Rough figures, taken from calculations and perturbed at random

A Ba-for-Hf substitution neighboring an Y-for-Hf substitution (BaHf–YHf) in baddeleyite-type HfO<sub>2</sub> was studied in approximate HSE06 hybrid DFT (remark: Ba_Hf–Y_Hf(0) has rearranged away from the named sites; the host may rearrange around Ba_Hf–Y_Hf(0); the host may rearrange around Ba_Hf(+1); a lower state of Ba_Hf(+1) may be missing), where its association energy for Ba<sub>Hf</sub><sup>+1</sup> + Y<sub>Hf</sub><sup>-1</sup> → (Ba<sub>Hf</sub>-Y<sub>Hf</sub>)<sup>0</sup> (isolated defects minus complex) equals 0.3 eV.